Approximate values: calculated results with some random noise added.

The approximate r2SCAN functional places the partitioning energy (bulk In0.5Ga0.5As minus bulk InP) for substitutional Zn on the Ga or In site at the In0.5Ga0.5As/InP(001) heterointerface (1.43·10¹⁴ at./cm²) at about -0.22 eV.
Result for the Si0.75Ge0.25/Si(110) heterojunction with O incorporated interstitially at the interface (0.6·10¹⁴ at./cm²) (remark: the alloy is an ordered stand-in), approximate r2SCAN level, interfacial segregation energy relative to bulk Si0.75Ge0.25: about 0.0 eV.
For the Vac_P–Zn_Ga complex in GaP (gallium phosphide) (remark: v_P can rearrange into a lower defect), approximate HSE06 gives the pairing energy (neutral defects, energy cost of separating the pair) as about 2.0 eV.
The approximate HSE06 value of the pairing energy (neutral defects, energy cost of separating the pair) for the P_C–Be_Si complex in 4H-silicon carbide (P6_3mc, #186) is 4.16 eV.
Result for a Fe(110)/KDyS2(10-14) stack (remark: this method failed a lab check: work of separation), approximate r²SCAN+rVV10 level, work per unit area to separate the interface into two free surfaces: about 1.57 J m⁻².
Density functional theory with approximate r2SCAN puts the binding energy between a solute atom and a vacancy (positive if favourable) for Zr migration by the vacancy mechanism in Rh (Fm-3m, fcc, on Rh's site, paired with a vacancy of Rh) at 0.18 eV.
What does approximate HSE06 give for the highest transition-state energy among solute hops of vacancy-assisted diffusion of substitutional gallium on indium sites in bixbyite indium oxide (q = -3)? about 1.6 eV.
According to approximate PBE0, the E(+2/0) - E_VBM for C on O's site in hexagonal La2O3 (P-3m1) (remark: the host may rearrange around C_O(+2)) equals about 3.6 eV.
